Properties predicted by machine learning:

Task: estimate the ML-DFT (r2SCAN) result for Y and Zn on each other's sites in Y3ZnN (Pm-3m) (charge: 0).
Answer: total energy change on exchanging the positions of two nearby atoms 4.1 eV

Task: estimate the ML-r²SCAN with HSE06 band edges result for an O-for-As substitution (O_{As}) in As2 Ir1 S2 Sc1 (Pm, #6) (remark: further charges may be stable).
Answer: (+/0) level relative to the valence band maximum 0.3 eV